Machine-learning estimates, not calculations

Crystal	Symmetry	System	Method	Remark	ε(0/-) − Ev [eV]
monoclinic HZO (HfZrO4)	Pc	hafnium–zirconium divacancy, ordered alloy	ML-estimated HSE06	shallow levels aren't counted	1.46